# Predictions of a model fitted to DFT

crystal & space group & system & functional & E$_{vac}$ − E$_{VBM}$ [eV] \\
\hline
YB$_{3}$S$_{6}$(100) surface & P2$_{1}$ & - & ML-r²SCAN & 6.14 \\
WMnPb₂O₆ & Fm3̄m & (111) surface plane & ML-r²SCAN+U & 4.27 \\
Hg$_{2}$SiS$_{4}$(110) surface & Pmn2$_{1}$ & - & ML-r²SCAN & 6.22 \\
Cu2CdGeS4 & Pmn21 & (021) surface & ML-r²SCAN & 5.10 \\
AsON & I212121 & (011) surface & ML-r²SCAN+rVV10 & 7.30 \\
ThCu$_{2}$Cs$_{2}$S$_{4}$(110) surface & Pbam & - & ML-r²SCAN & 3.47 \\
AgFeS$_{2}$ (silver iron disulfide) & I4/mcm & (321)-oriented surface & ML-r²SCAN & 5.84 \\
NaRbB$_{2}$O$_{4}$(01-12) surface & R-3c & - & ML-r²SCAN & 4.40 \\
Mo$_{2}$O$_{11}$As$_{2}$(101) surface & Pnma & - & ML-r²SCAN+U & 8.33 \\
enargite Cu$_{3}$AsS$_{4}$(110) surface & - & - & ML-r²SCAN & 5.01 \\
GaAlO$_{3}$(12-1) surface & Pm & - & ML-r²SCAN & 7.35 \\
LuMgFeO4 & R3m & (0001) surface & ML-r²SCAN+U & 5.08 \\
KTaSi3O9 & P-6c2 & (0001) surface & ML-r²SCAN & 4.40 \\
Hg$_{8}$Cd$_{12}$Te$_{3}$Se$_{15}$S$_{2}$(1-11) surface & P-1 & - & ML-r²SCAN & 5.66 \\
Al$_{2}$AuCuTe$_{4}$(211) surface & I-4 & - & ML-r²SCAN+rVV10 & 5.13 \\
SrS$_{2}$ (strontium disulfide) & Pa-3 & (111)-oriented surface & ML-r²SCAN & 4.59 \\
ScAlCO & P63mc & (0001) surface & ML-r²SCAN+rVV10 & 4.17 \\
LaRbInS3 & Pna21 & (110) surface & ML-r²SCAN+rVV10 & 4.16 \\
CuSc2O4 & P21/c & (010) surface & ML-r²SCAN & 5.56 \\
LaSeI(100) surface & Pmmn & - & ML-r²SCAN+rVV10 & 6.47 \\
SnMnCuNaS$_{4}$(010) surface & Pc & - & ML-r²SCAN & 5.01 \\
TiZn$_{2}$Ge$_{2}$O$_{8}$(010) surface & Cmc2$_{1}$ & - & ML-r²SCAN+rVV10 & 7.35 \\
MnCs$_{4}$Br$_{6}$(01-18) surface & R-3c & - & ML-r²SCAN+U+rVV10 & 5.25 \\
InCs$_{2}$BTe$_{5}$(1-10) surface & P1 & - & ML-r²SCAN+rVV10 & 4.23 \\
Pb$_{2}$Tl$_{2}$O$_{3}$(110) surface & C2/c & - & ML-r²SCAN & 4.64 \\
Al$_{2}$NiO$_{5}$(221) surface & Pnnm & - & ML-r²SCAN & 6.92 \\
Sn$_{2}$Tl$_{2}$HfCa$_{6}$O$_{11}$(100) surface & P2$_{1}$/c & - & ML-r²SCAN & 4.55 \\
BiCuO$_{2}$(01-12) surface & R-3m & - & ML-r²SCAN+rVV10 & 4.29 \\
Cd$_{2}$BaTe$_{3}$(11-1) surface & Cc & - & ML-r²SCAN & 5.21 \\
VFeNiO$_{4}$(110) surface & Imma & - & ML-r²SCAN+U & 4.67 \\
ZnNaP(010) surface & Cmcm & - & ML-r²SCAN & 2.73 \\
NbCs$_{3}$S$_{4}$(100) surface & I-43m & - & ML-r²SCAN+rVV10 & 4.71 \\